Estimates from a network trained on simulations for real and hypothetical materials (not simulated directly).

Calculations on 1L-MoS2 on a Tl(10-10) electrode with ML-r2SCAN+rVV10 with HSE06 band edges (remark: this method failed a lab check) yield a barrier height ΦBn of 0.24 eV.

With ML-r2SCAN+rVV10 with HSE06 band edges, we obtain for monolayer GaTe on Rh(111) (remark: this method failed a lab check) a barrier height ΦBn of 0.87 eV.

With ML-r2SCAN+rVV10 with HSE06 band edges, we obtain for 1L-SnS on a Pd(111) electrode (remark: this method failed a lab check) a barrier height ΦBn of 0.94 eV.

Calculations on 1L-ZrSe2 on an Ag(110) electrode with ML-r2SCAN+rVV10 with HSE06 band edges (remark: this method failed a lab check) yield a barrier height ΦBn of 0.22 eV.